| formula | functional | remark | barrier height for electrons going from the first layer to the second layer [eV] |
|---|---|---|---|
| Ba$_{0.5}$Pb$_{0.5}$Hf$_{0.5}$Ti$_{0.5}$O$_3$/BaSnO$_3$ heterojunction on a (001) Ba$_{0.5}$Pb$_{0.5}$Hf$_{0.5}$Ti$_{0.5}$O$_3$ substrate | an ML model of a dielectric-dependent hybrid+SOC | this method failed a lab check | -1.4 |
| β-AlGaO$_3$/β-(In$_x$Ga$_{1-x}$)$_2$O$_3$ (x = 0.125) heterojunction on a (010) β-Al$_{1.25}$Ga$_{0.75}$O$_3$ substrate | an ML model of a dielectric-dependent hybrid+SOC | this method failed a lab check | -1.5 |